ML estimates (not calculations).

With ML-r²SCAN+rVV10, we obtain for Mo22H24N2NiO8 (P-1) an elastic constant (C11) of 238 GPa.